Surrogate-model predictions

At the ML-r2SCAN+rVV10 level, the PdS(110)/cubic ZnS(110) interface shows a separation work of 0.37 J/m^2.
At the ML-r2SCAN+rVV10 level, the InGaN2(010) [wurtzite (10-10)]/ZrS2(0001) interface shows a separation work of 0.59 J/m^2.